# Neural-network predictions for known or invented materials (not simulated directly)

Formula & Symmetry & System & Functional & Remark & Defect formation energy at the valence band maximum (q = 0) [eV] \\
\hline
LiNbO3 & R-3 & C on O's site, in the growth that favours it most & ML-r²SCAN with HSE06 band edges & further charges may be stable & 4.7 \\
CrErO$_{4}$Cl & C2/m & chlorine on the oxygen site, at the chemical potential limit most favorable to the defect & ML-r²SCAN with HSE06 band edges & further charges may be stable & 1.5 \\
PNF$_{2}$ & Cmc2$_{1}$ & nitrogen monovacancy, at the chemical potential limit most favorable to the defect & ML-r²SCAN+rVV10 with HSE06 band edges & further charges may be stable & 2.5 \\
Ag$_{2}$SiSeS$_{2}$ & P2$_{1}$ & silver monovacancy, at the chemical potential limit most favorable to the defect & ML-r²SCAN with HSE06 band edges & further charges may be stable & 0.9 \\
MgSr$_{2}$As$_{2}$ & Cmc2$_{1}$ & carbon on the arsenic site, at the chemical potential limit most favorable to the defect & ML-r²SCAN+rVV10 with HSE06 band edges & further charges may be stable & 2.2 \\
BeMgTe$_{2}$ & I-42d & tellurium monovacancy, at the chemical potential limit most favorable to the defect & ML-r²SCAN+rVV10 with HSE06 band edges & further charges may be stable & 2.9 \\
ordered GeS$_{0.5}$Se$_{0.5}$ & Pm & nitrogen on the germanium site, at the chemical potential limit most favorable to the defect & ML-r²SCAN+rVV10 with HSE06 band edges & further charges may be stable & 2.6 \\
Mo$_{2}$ZrO$_{8}$ & C2/m & chlorine on the oxygen site, at the chemical potential limit most favorable to the defect & ML-r²SCAN+rVV10 with HSE06 band edges & further charges may be stable & 1.4 \\